# Properties predicted by machine learning for materials that may not exist (not first-principles results)

We ran ML-r²SCAN+rVV10 on CeRb2P2Te7 (C2, No. 5) and found that its electron band mass is 2.61 m_0.